Properties predicted by machine learning for possibly hypothetical materials:

Calculations on ZrGa2 on CdS(000-1) with ML-r²SCAN yield a γ_int of -0.14 J/m^2. With ML-r²SCAN, we obtain for HfSi2 deposited on diamond(111) a γ_int of 2.68 J/m^2. With ML-r²SCAN, we obtain for ErPt2 on c-BN(110) a γ_int of 3.35 J/m^2. Calculations on SrSi deposited on AlSb(001) with ML-r²SCAN yield a γ_int of -0.35 J/m^2. With ML-r²SCAN, we obtain for TiIr deposited on InP(001) a γ_int of 0.42 J/m^2. Calculations on V3Sn on Si(001), with segregated Al with ML-r²SCAN yield a γ_int of 0.65 J/m^2. Calculations on PtSi deposited on O-terminated diamond(110) with ML-r²SCAN yield a γ_int of -1.14 J/m^2. Calculations on Au3Zn deposited on GaN(000-1) with ML-r²SCAN yield a γ_int of 1.01 J/m^2. Calculations on Pt2Ga3 deposited on GaN(10-10) with ML-r²SCAN yield a γ_int of 1.29 J/m^2. With ML-r²SCAN, we obtain for RhIn on Si(111), with segregated Be a γ_int of 0.07 J/m^2. With ML-r²SCAN, we obtain for Nb3Ge on SiGe(001) a γ_int of 0.67 J/m^2. With ML-r²SCAN, we obtain for TiNi2Ga on GaAs(001) a γ_int of 0.84 J/m^2. Calculations on ZrOs deposited on ZnS(001) with ML-r²SCAN yield a γ_int of 0.31 J/m^2. With ML-r²SCAN, we obtain for RhSn deposited on Si(001), with interfacial Se a γ_int of 0.38 J/m^2. With ML-r²SCAN, we obtain for Rh2Sn deposited on InP(001) a γ_int of 0.28 J/m^2. Calculations on TaC deposited on diamond(001) with ML-r²SCAN yield a γ_int of 4.77 J/m^2. Calculations on Ru deposited on β-Ga2O3(010) with ML-r²SCAN yield a γ_int of 2.95 J/m^2. Calculations on LaPt5 deposited on β-Ga2O3(001) with ML-r²SCAN yield a γ_int of 0.68 J/m^2. Calculations on VN deposited on SiGe(001) with ML-r²SCAN yield a γ_int of 0.92 J/m^2. Calculations on HfRh3 on O-terminated diamond(110) with ML-r²SCAN yield a γ_int of -0.64 J/m^2. Calculations on NbPt2 deposited on SiGe(001) with ML-r²SCAN yield a γ_int of 0.19 J/m^2. With ML-r²SCAN, we obtain for MoNi4 deposited on O-terminated diamond(110) a γ_int of 0.85 J/m^2. Calculations on LaPb3 deposited on 6H-SiC(000-1) with ML-r²SCAN yield a γ_int of 1.56 J/m^2. With ML-r²SCAN, we obtain for WN deposited on β-Ga2O3(-201) a γ_int of -1.16 J/m^2.